Values estimated by a neural network for materials that may not exist (not simulated directly).

When non-crystalline TeO2-In2O3-SnO2 (molar ratio 58:23.5:18.5) is calculated with ML-r2SCAN+rVV10 (remark: a learned potential made the glass), the avg. bond length is 2.068 Å.
We ran ML-r2SCAN+rVV10 on non-crystalline MgO-TiO2-PbO-Al2O3 (molar ratio 43.6:30.9:19.1:6.4) (remark: a learned potential made the glass) and found that its avg. bond length is 2.068 Å.